Estimates, from a fitted model

For each compound: ML-estimated Young's modulus [GPa]; ML-estimated mean atomic volume [Å³]; ML-estimated highest Raman-active frequency [cm⁻¹]; ML-estimated enthalpy of formation [eV/atom]; ML-estimated total thermal conductivity [W/mK]
Ti₄NiZn₂ (space group I4/mcm, No. 140) | 150 15.47 340 -0.28 9.9
Co3Ge | 180 11.36 270 -0.13 25.4
Sc₀.₉₇Zr₀.₀₃ | 76 25.0 230 -0.14 14.2
Ti₀.₆₅Ta₀.₀₉₃₅Nb₀.₀₁₆₅V₀.₂₄C | 470 10.20 730 -0.85 20.3
Li₀.₉₅Ag₀.₀₅ | 11 20.5 350 0.00 59
C₅H₁₆Pt | 15 8.73 3400 -0.07 2.62
Bi₀.₇₃Sb₁.₂₇Te₃ | 49 32.5 150 -0.13 1.20
Lu₃NbBi₂O₁₀ | 150 13.55 780 -2.86 0.92
GaO | 100 14.67 630 -1.99 20.1
Ca₁.₉₂Ba₀.₀₈P₂S₆ (space group P2₁/c, No. 14) | 48 22.2 600 -1.30 1.28
TaV₂W | 160 15.40 290 -0.06 44.1
Ti₃Si₀.₂₆Ge₀.₇₄C₂ | 320 12.20 680 -0.90 33.6
Hf₀.₃Nb₀.₇B₂ | 547 9.16 830 -0.84 81
MoZrSi0.5Al0.5 | 250 17.05 430 -0.61 9.8
Ti₀.₈₅V₀.₁₅C | 470 10.22 700 -0.90 30.7
Pt₀.₃Fe₀.₇ (space group Fm-3m, No. 225) | 140 13.75 250 -0.13 28.0
Mn₆Pt₁₆Si₇ | 180 14.64 350 -0.65 9.2
CsYF₄ (space group I4₁/a, No. 88) | 46 18.76 430 -3.97 1.98
chromium(III) arsenate | 170 11.32 940 -1.83 8.7
Ta4.98Nb0.02B6 | 541 10.62 750 -0.81 65
V₀.₉₆In₀.₀₄ | 120 14.09 310 -0.03 18.1
tribasic sodium phosphate | 71 12.43 1100 -2.51 2.47
NbC₀.₉₃₅₁B₀.₀₂₈₉ | 470 11.06 610 -0.72 57
europium disilicate | 150 12.97 980 -3.37 4.99